Estimates from a network trained on simulations for real and hypothetical materials (not simulated directly)

At the ML-r2SCAN with HSE06 band edges level, a Tm-on-Ga substitution in BaGa₄O₇ (Pmn2₁, #31) (in the growth that favours it most) (remark: further charges may be stable) shows a ΔHf (EF = E_VBM + Eg/2) of 1.15 eV.